Surrogate-model predictions (not calculations):

According to ML-G0W0 with spin-orbit coupling, CdMnO9Si2Zr (Cmcm, orthorhombic) has a predicted energy band gap of 3.92 eV.

According to ML-hybrid DFT (HSE06), CeCl14Cs3NaTh (P1, triclinic) has a predicted energy band gap of 2.09 eV.

According to ML-r2SCAN+rVV10, ZrO2 (100) (polar orthorhombic hafnia structure) covered by Y (0001) (remark: this method failed a lab check) has an ideal work of separation (W_sep) of 2.47 J m-2.

At the ML-DFT (r2SCAN) level, Li4CaBi2 (R-3m) shows a valence-band hole effective mass of 0.314 m_e.

At the ML-r2SCAN+rVV10 with HSE06 band edges level, the Cd (0001)/SnS monolayer junction (remark: this method failed a lab check) shows an electron injection barrier of 0.73 eV.

At the ML-r2SCAN+U level, CoF6K3 (P2_1/c, monoclinic) (remark: without LO-TO splitting) shows an ω_max(Γ) of 524 cm-1.

According to ML-DFT (r2SCAN), In4Mo3W3O24 (C2/c) (remark: without LO-TO splitting) has an ω_max(Γ) of 1035 cm-1.

According to ML-DFT (r2SCAN), AuCa3Cu3Hf2Ir3 (Pmn2_1, orthorhombic) has an incompressibility of 102 GPa.

At the ML-r2SCAN+rVV10 level, non-crystalline (Bi2O3)0.647(SrO)0.276(Al2O3)0.078 (remark: a learned potential made the glass) shows a ρ of 7.38 g/cm^3.

According to ML-hybrid DFT (HSE06), AgPTeO6 (P-31c) has a predicted energy band gap of 2.45 eV.

According to ML-DFT (r2SCAN), AlO3Sm (P2_1/c, monoclinic) has an E_f of -3.54 eV/atom.

According to ML-r2SCAN with HSE06's shift, non-crystalline (La2O3)0.342(HfO2)0.55(SiO2)0.107 (remark: a learned potential made the glass; this method failed a lab check) has a predicted E_Tauc of 5.50 eV.

According to ML-r2SCAN+rVV10 with HSE06 band edges, YPt3 (111) (Pm-3m) on Sb2Te2Se (0001) (R-3m) (remark: this method failed a lab check) has an electron injection barrier of -0.20 eV.

According to ML-DFT (r2SCAN), Lu6O12Tc (R-3, rhombohedral) has an incompressibility of 165 GPa.

At the ML-DFT (r2SCAN) level, a dilute Ca solute in Au (Fm-3m) shows a ΔH_sol (elemental solute reference) of -2.10 eV.

According to ML-DFT (r2SCAN), Co3Ga2O30Sb5Ti5 (Ama2, orthorhombic) has an isotopically pure average lattice thermal conductivity at room temperature (r2SCAN, BTE) of 9.9 W/m·K.

According to ML-r2SCAN+rVV10, non-crystalline (La2O3)0.58(Ta2O5)0.42 (remark: a learned potential made the glass) has a ρ of 7.12 g/cm^3.

According to ML-r2SCAN+rVV10, the molybdenum–hafnium anti-site defect pair in Hf3MoSe8 (P-6m2, hexagonal) (charge: 0) has an energy cost of swapping two nearby atoms of 1.16 eV.

At the ML-r2SCAN+rVV10 level, SrSn2As2 (0001) (R-3m) on a BS (111) (Fm-3m) substrate (remark: this method failed a lab check) shows a separation work of 0.51 J m-2.

At the ML-DFT (r2SCAN) level, AlNiPt15Sc2Y (P4/mmm, tetragonal) shows a modulus of rigidity (G) of 86 GPa.

According to ML-r2SCAN with HSE06's shift, amorphous Bi74Mg26 oxide (remark: a learned potential made the glass; this method failed a lab check) has a predicted E_Tauc of 3.06 eV.

At the ML-r2SCAN+rVV10 level, BiLaSe5Sr2 (Cmc2_1, orthorhombic) shows a valence-band hole effective mass of 0.74 m_e.

At the ML-r2SCAN+rVV10 level, B-terminated Mo2B (001) (CuAl2 type) covered by Li (110) (remark: this method failed a lab check) shows an ideal work of separation (W_sep) of 2.40 J m-2.

At the ML-r2SCAN with HSE06's shift level, non-crystalline Si13As36Se51 (remark: a learned potential made the glass; this method failed a lab check) shows a predicted E_Tauc of 1.70 eV.

According to ML-r2SCAN+U+rVV10, F20MgMo3 (P-1, triclinic) has a modulus of rigidity (G) of 9.7 GPa.

According to ML-hybrid DFT (HSE06), AuF5Hf2S4Sn3 (P-3m1, trigonal) has a predicted energy band gap of 1.50 eV.

At the ML-hybrid DFT (HSE06) level, RbScCu3SbSeS4 (R3m) shows a predicted energy band gap of 1.83 eV.

According to ML-DFT (r2SCAN), O12Sc5V3 (Ia-3d, cubic) has a static dielectric constant ε0 of 23.9.

At the ML-r2SCAN with HSE06's shift level, amorphous Sn₀.₆₆Si₀.₂₁Ti₀.₁₃Ox (remark: a learned potential made the glass; this method failed a lab check) shows a predicted E_Tauc of 3.24 eV.

At the ML-RPBE level, the (001) surface of W2B (I4/mcm) shows a work function φ of 4.89 eV.

At the ML-DFT (r2SCAN) level, Al as a dilute alloying solute in bcc Cr shows a ΔH_sol (elemental solute reference) of -0.40 eV.

According to ML-DFT (r2SCAN), a Nb3Si gate on amorphous HfO2 (remark: a learned potential made the glass) has a rigid work of separation of 2.52 J m-2.